Estimates from a network trained on simulations for materials that may not exist (not first-principles results).

Al3Ca deposited on HfO2 by ML-r2SCAN (remark: a learned potential made the glass) → unrelaxed work of separation 2.07 J/m²
crystalline Ti3Ta deposited on ZrO2 by ML-r2SCAN (remark: a learned potential made the glass) → unrelaxed work of separation 4.72 J/m²
BaGa deposited on HfSiO4, interfacial oxygen 7 nm⁻² by ML-r2SCAN (remark: a learned potential made the glass) → unrelaxed work of separation 2.17 J/m²
NiPb deposited on HfO2, interfacial oxygen 4.5 nm⁻² by ML-r2SCAN (remark: a learned potential made the glass) → unrelaxed work of separation 1.68 J/m²